compound  space group  case  method  remark  result
TaRu(101)/SrCaGe(100) interface  -  -  ML-r2SCAN+rVV10  this method failed a lab check  work per unit area to separate the interface into two free surfaces 1.69 J m-2
Fm-3m TiC(100) on Fm-3m SnTe(100)  -  -  ML-r2SCAN+rVV10  this method failed a lab check  work per unit area to separate the interface into two free surfaces 0.84 J m-2
melt-quenched amorphous Si92O8 (mass density 2.470 g cm⁻³)  -  -  ML-r2SCAN+rVV10  a learned potential made the glass  elastic modulus 121 GPa
InTlSe2  #194  temperature: 300  ML-r2SCAN  -  isotope-pure κ_ph at T = 300 K, averaged over directions (BTE, r2SCAN) 0.92 W/(m·K)
ScZn12 on 3C-SiC(001)  -  -  ML-r2SCAN  -  interface energy per unit area 1.89 J m-2
Ag2GeS3  #9  F interstitial defect  an ML model of the study of a defect (r2SCAN, against HSE06's band edges)  further charges may be stable  formation energy of the defect with the Fermi level at mid-gap, under growth conditions that favour it 0.86 eV
single-layer WSSe (Se side down) contacted by Sb(01-12)  -  -  ML-r2SCAN+rVV10  -  unrelaxed work of adhesion 0.35 J m-2
Ba2RhCu  R3m  -  ML-r2SCAN  -  unscreened plasma frequency ω_p from the r²SCAN functional 1.99 eV
(101)-oriented Al5Pd2Sr surface  #71  -  ML-r2SCAN  -  surface energy 1.24 J m-2
melt-quenched amorphous S42Te28Sb25Se5  -  -  ML-r2SCAN with HSE06's shift  a learned potential made the glass; this method failed a lab check  estimated band gap energy by the Tauc method 0.94 eV
Rb2P2S6  Immm  at 300 K  ML-r2SCAN  -  isotopically pure lattice thermal conductivity 0.73 W/(m·K)
Cr4YLa3O16  #115  -  ML-r2SCAN+U  without LO-TO splitting  top zone-centre optical mode 899 cm⁻¹
PtMn  P63/mmc  (11-24) surface  ML-r2SCAN  -  work function Φ 4.48 eV
amorphous Si69Ba23Ta8 oxide  -  -  ML-r2SCAN  a learned potential made the glass  total dielectric constant (electronic + ionic) 7.46
Sc3GaTe6  Cmc21  (110) surface  ML-r2SCAN+rVV10  -  ionisation energy 5.30 eV
Hf2Cu3Al  P63/mmc  -  ML-r2SCAN  -  bulk modulus B 143 GPa